Al0.875Ga0.125Sb/In0.0625Al0.9375As0.9375Sb0.0625 on AlSb(001) by ML-HSE06 with spin–orbit coupling (remark: this method failed a lab check) → conduction band discontinuity ΔE_c (positive if higher in the second layer) -0.64 eV
junction between GaAs0.1875Sb0.8125 and AlAs0.1875Sb0.8125 on In0.6Ga0.4As(001) by ML-HSE06 with spin–orbit coupling (remark: this method failed a lab check) → conduction band discontinuity ΔE_c (positive if higher in the second layer) 0.19 eV
AlAs0.1875Sb0.8125/AlAs0.75Sb0.25 on AlP(001) by ML-HSE06 with spin–orbit coupling (remark: this method failed a lab check) → conduction band discontinuity ΔE_c (positive if higher in the second layer) 0.09 eV
junction between gallium antimonide and GaAs0.0625Sb0.9375 on InAs(110) by ML-HSE06 with spin–orbit coupling (remark: this method failed a lab check) → conduction band discontinuity ΔE_c (positive if higher in the second layer) -0.12 eV
junction between In0.875Ga0.125As0.4375P0.5625 and In0.6875Ga0.3125As on InP(001) by ML-HSE06 with spin–orbit coupling (remark: this method failed a lab check) → conduction band discontinuity ΔE_c (positive if higher in the second layer) -0.22 eV
junction between AlAs0.125Sb0.875 and In0.25Ga0.75As0.125P0.875 on InAs(001) by ML-HSE06 with spin–orbit coupling (remark: this method failed a lab check) → conduction band discontinuity ΔE_c (positive if higher in the second layer) -0.86 eV
junction between In0.8125Ga0.1875As and AlAs0.625Sb0.375 on InP(001) by ML-HSE06 with spin–orbit coupling (remark: this method failed a lab check) → conduction band discontinuity ΔE_c (positive if higher in the second layer) 0.95 eV
junction between indium arsenide and In0.625Ga0.375As0.4375Sb0.5625 on InAs(110) by ML-HSE06 with spin–orbit coupling (remark: this method failed a lab check) → conduction band discontinuity ΔE_c (positive if higher in the second layer) 0.42 eV
junction between gallium antimonide and Al0.625Ga0.375As0.625Sb0.375 on GaSb(001) by ML-HSE06 with spin–orbit coupling (remark: this method failed a lab check) → conduction band discontinuity ΔE_c (positive if higher in the second layer) 0.05 eV
junction between indium arsenide and In0.5Ga0.5As0.75Sb0.25 on In0.232Ga0.768As(001) by ML-HSE06 with spin–orbit coupling (remark: this method failed a lab check) → conduction band discontinuity ΔE_c (positive if higher in the second layer) 0.31 eV
GaAs0.875P0.125/Ge on GaAs0.4375P0.5625(110) by ML-HSE06 with spin–orbit coupling (remark: this method failed a lab check) → conduction band discontinuity ΔE_c (positive if higher in the second layer) -0.31 eV
junction between In0.1875Ga0.8125As and ZnS0.6875Se0.3125 on ZnS0.875Se0.125(001) by ML-HSE06 with spin–orbit coupling (remark: this method failed a lab check) → conduction band discontinuity ΔE_c (positive if higher in the second layer) 0.32 eV
InP0.8125Sb0.1875/In0.75Al0.25As0.5P0.5 on InAs(001) by ML-HSE06 with spin–orbit coupling (remark: this method failed a lab check) → conduction band discontinuity ΔE_c (positive if higher in the second layer) 0.16 eV
junction between In0.4375Ga0.5625As and ZnS0.4375Te0.5625 on ZnSe(001) by ML-HSE06 with spin–orbit coupling (remark: this method failed a lab check) → conduction band discontinuity ΔE_c (positive if higher in the second layer) 0.84 eV
In0.625Al0.375As0.9375P0.0625/In0.125Al0.625Ga0.25As0.5Sb0.5 on GaAs(110) by ML-HSE06 with spin–orbit coupling (remark: this method failed a lab check) → conduction band discontinuity ΔE_c (positive if higher in the second layer) 0.19 eV
junction between Hg0.0625Cd0.8125Mg0.125S0.125Se0.875 and cadmium telluride on ZnTe(001) by ML-HSE06 with spin–orbit coupling (remark: this method failed a lab check) → conduction band discontinuity ΔE_c (positive if higher in the second layer) 0.70 eV
In0.0625Al0.9375Sb/In0.375Ga0.625As0.125Sb0.875 on InP(001) by ML-HSE06 with spin–orbit coupling (remark: this method failed a lab check) → conduction band discontinuity ΔE_c (positive if higher in the second layer) -0.25 eV
junction between germanium and Si0.78125Ge0.21875 on Si0.1875Ge0.8125(001) by ML-HSE06 with spin–orbit coupling (remark: this method failed a lab check) → conduction band discontinuity ΔE_c (positive if higher in the second layer) -0.58 eV
GaAs0.5625Sb0.4375/Al0.5625Ga0.4375As0.6875P0.3125 on InP(001) by ML-HSE06 with spin–orbit coupling (remark: this method failed a lab check) → conduction band discontinuity ΔE_c (positive if higher in the second layer) 0.15 eV
junction between Si0.59375Ge0.28125Sn0.125 and Ge0.96875Sn0.03125 on Si0.25Ge0.75(001) by ML-HSE06 with spin–orbit coupling (remark: this method failed a lab check) → conduction band discontinuity ΔE_c (positive if higher in the second layer) 0.19 eV
In0.125Al0.125Ga0.75As/In0.375Al0.625As0.625Sb0.375 on AlAs0.5625Sb0.4375(001) by ML-HSE06 with spin–orbit coupling (remark: this method failed a lab check) → conduction band discontinuity ΔE_c (positive if higher in the second layer) 0.59 eV
junction between Al0.625Ga0.375As0.875P0.125 and In0.5625Ga0.4375As on Al0.5Ga0.5Sb(001) by ML-HSE06 with spin–orbit coupling (remark: this method failed a lab check) → conduction band discontinuity ΔE_c (positive if higher in the second layer) -0.64 eV
junction between In0.1875Ga0.8125As0.6875Sb0.3125 and Hg0.625Cd0.375S on InP(001) by ML-HSE06 with spin–orbit coupling (remark: this method failed a lab check) → conduction band discontinuity ΔE_c (positive if higher in the second layer) -0.69 eV
junction between Ga0.375Al0.625Sb and Al0.875Ga0.125Sb on InP(001) by ML-HSE06 with spin–orbit coupling (remark: this method failed a lab check) → conduction band discontinuity ΔE_c (positive if higher in the second layer) -0.07 eV